Learned estimates of DFT results for real and hypothetical materials (not calculations):

[ML-HSE06+SOC] GaAs0.5Sb0.5/In0.875Ga0.125As on GaP(001) (remark: this method failed a lab check): Ev(GaAs₀.₅Sb₀.₅) - Ev(In₀.₈₇₅Ga₀.₁₂₅As) = 0.37 eV